Properties predicted by machine learning:

| Crystal | Space group | Theory | Result |
|---|---|---|---|
| triclinic MnNb2F12 | No. 2 | ML-r2SCAN+U+rVV10 and HSE06 | electronic permittivity 2.33 |
| rhombohedral RbBrO3 (rubidium bromate) | No. 160 | ML-DFT-r2SCAN | electronic permittivity 2.73 |
| HfPo3O8 | P-1 | ML-DFT-r2SCAN | electronic permittivity 5.71 |
| monoclinic MgAlF5 | No. 15 | ML-HSE06, on the structure from r2SCAN+U | electronic permittivity 1.90 |
| ZnBeSe2 | Pna21 | ML-DFT-r2SCAN | electronic permittivity 5.97 |
| triclinic Y3Mg4GaAu4O12 | No. 1 | ML-DFT-r2SCAN | electronic permittivity 5.17 |
| triclinic Co3In3N2O2F20 | No. 1 | ML-DFT-r2SCAN | electronic permittivity by r2SCAN 2.47 |
| ZnReF6 | Pmm2 | ML-r2SCAN and HSE06 | electronic permittivity 2.45 |